Surrogate-model predictions

* Ni(001) on MoSi-ended Mo3Si(001) (A15 structure): surrogate r²SCAN+rVV10 (remark: this method has passed no lab check, and failed one on pairs that react) work of separation (WoS) 4.64 J/m2
* TaN(100) [Fm-3m] on ScN(100) [Fm-3m]: surrogate r²SCAN+rVV10 (remark: this method failed a lab check: work of separation) work of interfacial separation 4.06 J/m2
* Ta2N(0001) [P-31m] on YbIn(111) [Pm-3m]: surrogate r²SCAN+rVV10 work of interfacial separation 2.97 J/m2
* Fm-3m Cu(100) on R-3m RbPrSe2(10-14): surrogate r²SCAN+rVV10 (remark: this method failed a lab check: work of separation) work of interfacial separation 1 J/m2
* R32 Ni3S2(10-11) on I4/m Ti4O5(101): surrogate r²SCAN+rVV10 work of interfacial separation 2.98 J/m2
* Ag(100) [Fm-3m] on Y5Si3(0001) [P6_3/mcm]: surrogate r²SCAN+rVV10 work of interfacial separation 1.99 J/m2
* Co(10-11) [P6_3/mmc] on AgScSe2(10-10) [P-3m1]: surrogate r²SCAN+rVV10 (remark: this method failed a lab check: work of separation) work of interfacial separation 1.85 J/m2
* I4/mmm TiH2(112) on Fm-3m NaBr(100): surrogate r²SCAN+rVV10 (remark: this method failed a lab check: work of separation) work of interfacial separation 0.46 J/m2
* NiS(11-20) [R3m] on Hf2Ge(112) [I4/mcm]: surrogate r²SCAN+rVV10 work of interfacial separation 3.77 J/m2
* PrPt2(111) [Fd-3m] on V3Si(100) [Pm-3n]: surrogate r²SCAN+rVV10 work of interfacial separation 3.66 J/m2
* MoB2(10-14) [R-3m] on CaZn2P2(10-11) [P-3m1]: surrogate r²SCAN+rVV10 (remark: this method failed a lab check: work of separation) work of interfacial separation 1.49 J/m2
* P6/mmm YSi2(11-20) on R-3m Bi2Se3(0001): surrogate r²SCAN+rVV10 (remark: this method failed a lab check: work of separation) work of interfacial separation 0.6 J/m2
* PtSi(100) [Pnma] on HfN(100) [Fm-3m]: surrogate r²SCAN+rVV10 work of interfacial separation 2.85 J/m2
* IrGe(011) [Pnma] on LaSeF(0001) [P6_3/mmc]: surrogate r²SCAN+rVV10 (remark: this method failed a lab check: work of separation) work of interfacial separation 0.83 J/m2
* GaN(10-10) [P6_3mc] on Cu2HgSiS4(110) [Pmn2_1]: surrogate r²SCAN+rVV10 work of interfacial separation 0.8 J/m2
* TiRe(100) [Pm-3m] on LaBi(100) [Fm-3m]: surrogate r²SCAN+rVV10 work of interfacial separation 2.32 J/m2
* Ca2Ta2O7(110) [Fd-3m] on Na2O(110) [Fm-3m]: surrogate r²SCAN+rVV10 work of interfacial separation 1.28 J/m2
* K2Te(111) [Fm-3m] on ZnAl2O4(111) [Fd-3m]: surrogate r²SCAN+rVV10 work of interfacial separation 1.71 J/m2
* Pm-3m Ni3Ge(111) on R32 Ni3Se2(01-12): surrogate r²SCAN+rVV10 work of interfacial separation 1.58 J/m2
* NaCl(100) [Fm-3m] on Ta2O5(110) [C2/c]: surrogate r²SCAN+rVV10 work of interfacial separation 0.56 J/m2
* Fm-3m Co2MnSi(110) on Pnma NiGe(101): surrogate r²SCAN+rVV10 work of interfacial separation 3.35 J/m2
* Pm-3m YMg(100) on Cmcm CaAg(001): surrogate r²SCAN+rVV10 work of interfacial separation 1.68 J/m2
* C2/c Pd5B2(100) on C2/c Ta2O5(100): surrogate r²SCAN+rVV10 (remark: this method failed a lab check: work of separation) work of interfacial separation 1.75 J/m2
* Pm-3m KZnF3(100) on Fm-3m SnF3(100): surrogate r²SCAN+rVV10 work of interfacial separation 0.47 J/m2